Rough figures, taken from calculations and perturbed at random.

Modelling the ZrC(100) [Fm-3m]/Cu2ZnSiTe4(001) [I-42m] interface (remark: this method failed a lab check: a barrier's change between two metals on one substrate) with approximate r2SCAN+rVV10 with HSE06 band edges, one finds that the barrier height ΦBn is about 0.61 eV.
System: the Ge(100)–NbPtSi interface (remark: this method failed its lab check); functional: approximate r2SCAN with HSE06 band edges; barrier height ΦBn: 0.26 eV.
Modelling the amorphous MgN0.1O0.86–SiGe interface (remark: a learned potential made the glass; this method failed its lab check) with approximate r2SCAN with hybrid band edges, one finds that the ΔEc (Mg1O0.86N0.1 relative to SiGe) is 1.69 eV.
If you need the ΔEc (Y0.8Sr0.2O1.02N0.25 relative to GaN) for the amorphous Y0.8Sr0.2O1.02N0.25–GaN interface (remark: a learned potential made the glass; this method failed a lab check: barrier for electrons), approximate r2SCAN with hybrid band edges gives about 0.8 eV.
Within approximate r2SCAN with HSE06 band edges, the barrier height ΦBn for the 6H-SiC(0001)–Be interface (remark: this method failed its lab check) comes to about 0.20 eV.
